Approximate values from a learned model for real and hypothetical materials (not calculations)

ML-r²SCAN+rVV10 run on LaIn₉Ni₄Sb (P6₃/mmc, no. 194) finished: ε1 at 633 nm = -7.4
ML-DFT (r2SCAN) run on Ca₂Zn₃ScAl₄ (P4̄m2, no. 115) finished: elastic tensor component C33 = 108 GPa
ML-DFT (r2SCAN) run on Mg₆PdIn₂ (P6̄2m, no. 189) finished: bandgap calculated with spin–orbit coupling (SOC) = 0.00 eV
ML-DFT (r2SCAN) run on Cu₃Cr(CN)₆ (P3̄1m, no. 162) finished: vibrational free energy at 50 K = 98.9 meV per atom
ML-r²SCAN+rVV10 shifted to the HSE06 gap run on Rb₂HgSiSe₄ (I4̄, no. 82) finished: index of refraction n for 589 nm light = 2.48
ML-r²SCAN with HSE06 band edges run on BaCa₄Y₂C₂O₁₂ (P1, no. 1), native O interstitial (remark: further charges may be stable) finished: (0/-1) acceptor level below the conduction band = 3.77 eV
ML-r²SCAN+rVV10 run on TmAgTe2 (P-3m1) (remark: 4f levels left out) finished: predicted minimum direct band gap with spin-orbit coupling = 1.34 eV
ML-DFT (r2SCAN) run on Ca₂Ge₂Si (C2/m, no. 12) finished: bulk modulus divided by modulus of rigidity = 1.66
ML-r²SCAN+rVV10 shifted to the HSE06 gap run on Rb₂AcScSe₄ (P2/m, no. 10) finished: coefficient of direct absorption for 589 nm light = 0.0 per μm
ML-r²SCAN+rVV10 run on La₂YTl₃Bi₃S₉ (P2₁2₁2₁, no. 19) finished: hole effective mass along the c axis = 1.01 m0
ML-r²SCAN with HSE06 band edges run on Ti₂Pt₂SnSi (Pm, no. 6), Al atom occupying a Si lattice site, in the growth that favours it most (remark: further charges may be stable) finished: formation energy E_f of the defect with charge -1 for a Fermi level at the top of the valence band = 0.40 eV
ML-r²SCAN+rVV10 run on amorphous B₀.₉₁Al₀.₀₉O₀.₆N₀.₆ (remark: a learned potential made the glass) finished: cation coordination number (mean) = 3.41